Crystal & Space group & System & Functional & Remark & Result \\
\hline
Sr$_{6}$MgHf(BO$_{3}$)$_{6}$ & R$\bar{3}$ & $\mathrm{Va_{B}}$, under the most favorable growth conditions for the defect & ML-r²SCAN with HSE06 band edges & further charges may be stable & formation energy with Fermi level in mid gap 2.3 eV \\
La12Al7Cu5Si3Ni9 & P-6m2 & - & ML-r²SCAN & - & shear modulus 28 GPa \\
LaAsS & Pnma & (100) face & ML-r²SCAN & - & ionization energy 5.0 eV \\
Hf & P6/mmm & dilute In solute & ML-r²SCAN & - & heat of solution from its element -0.5 eV \\
CdGa$_{3}$SiP$_{5}$ & C222$_{1}$ & $\mathrm{Cr_{Ga}}$ & ML-r²SCAN+rVV10 with HSE06 band edges & further charges may be stable & transition level above valence band (+1/0) 0.5 eV \\
Ba(110) on YOF(0001) (rhombohedral oxyfluoride structure) & - & - & ML-r²SCAN+rVV10 & this method failed a lab check & work of separation 0.4 J/m² \\
PbSe(110) deposited on La$_{2}$BiO$_{2}$(103) & - & - & ML-r²SCAN+rVV10 & this method failed a lab check & work of separation 0.7 J/m² \\
WTe$_{2}$(001)/Si$_{3}$Ge(112) [diamond structure (110)] Schottky contact & - & - & ML-r²SCAN+rVV10 with HSE06 band edges & this method failed a lab check & electron barrier 0.4 eV \\
Zr2VZnN & P4/mmm & - & ML-r²SCAN & - & predicted band gap 0.0 eV \\
ScCo6Ge4Si2 & P6/mmm & - & ML-r²SCAN & - & predicted band gap 0.0 eV \\
Cu$_{2}$InAlSe$_{4}$ & I$\bar{4}$2m & (102) face, from the bulk band edges & ML-r²SCAN & - & ionization energy 5.1 eV \\
PaGa$_{2}$ & P6/mmm & (10$\bar{1}$1) face & an ML model of the study of adsorption in HSE06 (starting from r²SCAN's structures) & - & adsorption energy of F by HSE06 -1.8 eV \\